A fitted model's guesses for real and hypothetical materials (not first-principles results)

When SbWO5 in P-1 is calculated with ML-r²SCAN+U (remark: without LO-TO splitting), the highest-frequency Γ mode without LO–TO splitting is 938 cm⁻¹. When GeAsPRu in Cmcm, #63 is calculated with ML-DFT-r2SCAN (remark: without LO-TO splitting), the highest-frequency Γ mode without LO–TO splitting is 411 cm⁻¹. When K₄Ru(NO₂)₆ in R3̄, #148 is calculated with ML-DFT-HSE06 (remark: without LO-TO splitting), the highest-frequency Γ mode without LO–TO splitting is 1452 cm⁻¹. We ran ML-r²SCAN+U on MnZn₃Co₃NiBi₁₆O₃₂ in C2/c, #15 (remark: without LO-TO splitting) and found that its highest-frequency Γ mode without LO–TO splitting is 644 cm⁻¹. When Ba₈Na₈Ti₇Nb₈GeO₄₈ in P4̄, #81 is calculated with ML-r²SCAN0 (remark: without LO-TO splitting), the highest-frequency Γ mode without LO–TO splitting is 928 cm⁻¹. When ScMoO4 in P-1 is calculated with ML-r²SCAN+rVV10 (remark: without LO-TO splitting), the highest-frequency Γ mode without LO–TO splitting is 823 cm⁻¹. When LaCrSi in C2/c, #15 is calculated with ML-DFT-r2SCAN (remark: without LO-TO splitting), the highest-frequency Γ mode without LO–TO splitting is 306 cm⁻¹. When CsTaWO₆ in Cc, #9 is calculated with ML-DFT-r2SCAN (remark: without LO-TO splitting), the highest-frequency Γ mode without LO–TO splitting is 989 cm⁻¹. When Ca₂TiZrO₆ in P2₁/c, #14 is calculated with ML-DFT-HSE06 (remark: without LO-TO splitting), the highest-frequency Γ mode without LO–TO splitting is 804 cm⁻¹. We ran ML-r²SCAN+U on SrGaCu₃W₂O₁₀ in P1̄, #2 (remark: without LO-TO splitting) and found that its highest-frequency Γ mode without LO–TO splitting is 885 cm⁻¹. When Zn₂GeS₄ in I4̄, #82 is calculated with ML-r²SCAN+rVV10 (remark: without LO-TO splitting), the highest-frequency Γ mode without LO–TO splitting is 392 cm⁻¹. When Nb₆C₅O₂ in R3̄m, #166 is calculated with ML-DFT-r2SCAN (remark: without LO-TO splitting), the highest-frequency Γ mode without LO–TO splitting is 690 cm⁻¹. When Mn₂SBr₂ in I4̄m2, #119 is calculated with ML-r²SCAN+rVV10 (remark: without LO-TO splitting), the highest-frequency Γ mode without LO–TO splitting is 321 cm⁻¹. When Sc₃AlRh₂O₉ in P2₁, #4 is calculated with ML-DFT-r2SCAN (remark: without LO-TO splitting), the highest-frequency Γ mode without LO–TO splitting is 707 cm⁻¹. When AgTl₄AlTe₈ in C2, #5 is calculated with ML-r²SCAN+rVV10 (remark: without LO-TO splitting), the highest-frequency Γ mode without LO–TO splitting is 305 cm⁻¹. We ran ML-r²SCANh on CdAlSbS in Pca2₁, #29 (remark: without LO-TO splitting) and found that its highest-frequency Γ mode without LO–TO splitting is 401 cm⁻¹. When NiV₂Te₂O₁₀ in P1̄, #2 is calculated with ML-DFT-r2SCAN (remark: without LO-TO splitting), the highest-frequency Γ mode without LO–TO splitting is 891 cm⁻¹. When Sr3TaNbO8 in Cc is calculated with ML-DFT-r2SCAN (remark: without LO-TO splitting), the highest-frequency Γ mode without LO–TO splitting is 882 cm⁻¹. We ran ML-r²SCAN+U on Ba5Y2MgMn2W2O17 in C2 (remark: without LO-TO splitting) and found that its highest-frequency Γ mode without LO–TO splitting is 803 cm⁻¹. When Li₅PrLu₆Ge₈ in P222, #16 is calculated with ML-DFT-r2SCAN (remark: without LO-TO splitting), the highest-frequency Γ mode without LO–TO splitting is 402 cm⁻¹. When Sr₂CoWO₆ in C2/m, #12 is calculated with ML-r²SCAN+U (remark: without LO-TO splitting), the highest-frequency Γ mode without LO–TO splitting is 838 cm⁻¹. We ran ML-DFT-r2SCAN on CaYSc₄O₈ in R3m, #160 (remark: without LO-TO splitting) and found that its highest-frequency Γ mode without LO–TO splitting is 619 cm⁻¹. We ran ML-r²SCAN+U on Cs₂PuO₃ in Cmc2₁, #36 (remark: without LO-TO splitting) and found that its highest-frequency Γ mode without LO–TO splitting is 597 cm⁻¹. We ran ML-DFT-r2SCAN on Fe₂As in P4/nmm, #129 (remark: without LO-TO splitting) and found that its highest-frequency Γ mode without LO–TO splitting is 282 cm⁻¹.